CuAlCOBr4 [P-1], (01-2) face, from the bulk band edges | ML-r2SCAN+rVV10 | VBM depth below vacuum 6.79 eV
VN(100)/1L-ZrS2 contact | ML-r2SCAN+rVV10 | unrelaxed W_sep 0.86 J/m^2
LaMg15 [P-6m2] | ML-DFT (r2SCAN) | estimated E_gap 0.00 eV
C12H32Cl2CuN4O8 [P-1] | ML-r2SCAN+rVV10 | formation enthalpy -0.39 eV per atom
glassy (Bi2O3)0.386(WO3)0.485(B2O3)0.129 | ML-r2SCAN+rVV10 (remark: a learned potential made the glass) | formation energy -1.92 eV per atom
Ca2Cu2ZrS5 [P3], (0001) face | ML-DFT (r2SCAN) | VBM depth below vacuum 5.12 eV
Ge5Si11 [P1], In_{Ge} center | ML-hybrid DFT (HSE06) (remark: further charges may be stable) | (0/-1) CTL above the VBM 0.02 eV
Pt5AlGe [P4/mmm], (111) surface | ML-RPBE | carbon adsorption energy calculated with the RPBE functional 2.18 eV
Zr5PdBi3 [P-3m1], (0001) face | ML-DFT-PBEsol | WF 3.46 eV
Hf3CoIr2Bi3 [Imm2] | ML-DFT (r2SCAN) | G-modulus 65 GPa
Pb2NaWO6 [P2] | ML-DFT (r2SCAN) (remark: without LO-TO splitting) | maximum zone-center phonon frequency (no LO-TO splitting) 833 1/cm
CrP2 on top of c-BN(110) | ML-r2SCAN with HSE06 band edges (remark: this method failed a lab check) | Schottky barrier to the conduction band 3.06 eV
Ba5Ti2TeP4O22 [R3] | ML-HSEsol | estimated E_gap 3.86 eV
Ag2NiPtO4 [R3m] | ML-DFT (r2SCAN) | formation enthalpy -0.63 eV per atom
Ta2AgZn2 [P4/mbm] | ML-DFT (r2SCAN) | ħω_p 3.23 eV
C10H20N6NiO8S2 [P-1] | ML-hybrid DFT (HSE06) | estimated E_gap 3.88 eV